monoclinic Ti6S11(SH)2 (space group C2/m, #12) by ML-r2SCAN => mean electron effective mass 1.1 m_e
monoclinic GdBiO2(O2) (space group Cm, #8) by ML-r2SCAN => mean electron effective mass 0.4 m_e